These calculated values have been blurred a little, so none is exact

At the approximate HSE06 level, the Nb_Hf substitutional defect paired with a single Sr atom replacing Hf at nearest-neighbour distance in monoclinic HfO2 (space group P21/c) (remark: the host may rearrange around Nb_Hf–Sr_Hf(+1); the host may rearrange around Sr_Hf(0)) shows a binding energy (positive if they attract) (Nb_Hf(+1) + Sr_Hf(0) → Nb_Hf–Sr_Hf(+1)) of 0.44 eV.
According to approximate HSE06, the Hf-on-Al substitution directly beside the Hf-on-Al substitution in θ-Al2O3 has a ε(+2/+1) − E_V of 5.39 eV.
At the approximate HSE06 level, a single Al atom replacing Si and one B atom in place of a host C atom side by side in 3C-SiC shows a binding energy of the complex formed via Al_Si(-1) + B_C(0) → Al_Si–B_C(-1) of 0.35 eV.
According to approximate HSE06, Mg in place of one Al atom beside B in place of one Al atom in wurtzite AlN (space group P63mc) has a binding energy (positive if they attract) (between neutral defects) of 1.01 eV.